Estimates for ideal, clean interfaces

Pm-3m ScAl3(100) on P6/mmm LaGa2(10-12) by ML-r2SCAN+rVV10 => work of separation 1.9 J/m²
LaMg (110) with a NdPt2 (100) overlayer by ML-r2SCAN+rVV10 => work of separation 2.7 J/m²
Im-3m Cr(100) on Fm-3m Pt(100) by ML-r2SCAN+rVV10 => work of separation 5 J/m²
I4/mmm MoSi2(001) on P42/mnm ZnF2(110) by ML-r2SCAN+rVV10 (remark: this method failed a lab check: work of separation) => work of separation 1.6 J/m²
I4/mmm Bi2O2Se(103) on R-3m Bi2Te2S(0001) by ML-r2SCAN+rVV10 => work of separation 0.4 J/m²
NaCl (100) with an InGaN2 (110) [wurtzite (10-10)] overlayer by ML-r2SCAN+rVV10 => work of separation 0.6 J/m²
CdF2 (111) with a TaTe4 (110) overlayer by ML-r2SCAN+rVV10 (remark: this method failed a lab check: work of separation) => work of separation 0.3 J/m²
InF3 (0001) with a Ti5Al2C3 (0001) overlayer by ML-r2SCAN+rVV10 (remark: this method failed a lab check: work of separation) => work of separation 5.3 J/m²
Nb5B6 (010) with a NbAs (101) overlayer by ML-r2SCAN+rVV10 => work of separation 3.7 J/m²
ZnGa2Te4 (001) with a Pd (100) overlayer by ML-r2SCAN+rVV10 (remark: this method failed a lab check: work of separation) => work of separation 2.1 J/m²
P63/mmc AuSn(0001) on Fm-3m Cu(100) by ML-r2SCAN+rVV10 => work of separation 2.6 J/m²
TlF (100) with a ZrH2 (112) overlayer by ML-r2SCAN+rVV10 (remark: this method failed a lab check: work of separation) => work of separation 0.7 J/m²
KH (110) with a MgI2 (0001) overlayer by ML-r2SCAN+rVV10 => work of separation 0.1 J/m²
Ca (001)/MoN (10−11) (δ-MoN structure) by ML-r2SCAN+rVV10 (remark: this method has passed no lab check, and failed one on pairs that react) => work of separation 2.7 J/m²
cubic CdSe (111)A with a RuAl (111) overlayer by ML-r2SCAN+rVV10 (remark: this method failed a lab check: work of separation) => work of separation 2 J/m²
SiGe (110) with a TiRu (110) overlayer by ML-r2SCAN+rVV10 (remark: this method failed a lab check: work of separation) => work of separation 3.7 J/m²
PrB6 (111) with a Ta2Si (211) overlayer by ML-r2SCAN+rVV10 => work of separation 2.9 J/m²
Al (111)/Al-ended V2AlC (0001) (211 MAX structure) by ML-r2SCAN+rVV10 (remark: this method has passed no lab check, and failed one on pairs that react) => work of separation 2.3 J/m²
Pm-3m BaNbO3(110) on C2/m TaAs2(20-1) by ML-r2SCAN+rVV10 => work of separation 1.2 J/m²
R-3m As(0001) on I4/mmm Bi2O2Se(101) by ML-r2SCAN+rVV10 (remark: this method failed a lab check: work of separation) => work of separation 0.4 J/m²
NaHoS2 (0001) with an Y2Si2O7 (110) overlayer by ML-r2SCAN+rVV10 => work of separation 0.7 J/m²
Ba2NF (01-12) with a CaGeN2 (110) overlayer by ML-r2SCAN+rVV10 => work of separation 0.8 J/m²
InN (10-10) with a MgO (100) overlayer by ML-r2SCAN+rVV10 => work of separation 1.2 J/m²
Hf2Ge (101) with a ThGe (100) overlayer by ML-r2SCAN+rVV10 => work of separation 2.3 J/m²